Estimates, from a fitted model

compound | ML-estimated highest phonon frequency [meV]
GdFe3(SmO3)4: 81.4
LuSmO3 (Pnma): 77.8
FPdBa4: 18.9
CuSnGe3O9 (P-6c2): 119
Ca2GaF7: 72.7
Bi0.31Sb1.69Te3: 19.8
K3LiCr2Se8: 50.2
TiCoAs: 40.7
InCN: 244
Rb0.9Na0.1O2: 144
Na2Gd3H6I3O7: 279
EuGaSnH: 91.4
Cu2(S2O5)(SO3): 140
ZrSnTe4: 27.1
Na2Ca3Zn6AgP7: 43.0
AlHg5O6: 92.3